Machine-learning estimates, not calculations

Calculations on interstitial P carrying total charge +5 in SiC (4H) with ML-predicted r2SCAN yield a kinetic barrier to long-range diffusion of 2.99 eV. With surrogate HSE06, we obtain for Au on Si's site next to Sn on Si's site in diamond cubic Si in Fd-3m a binding energy with the Fermi level at the valence band's top of 0.29 eV.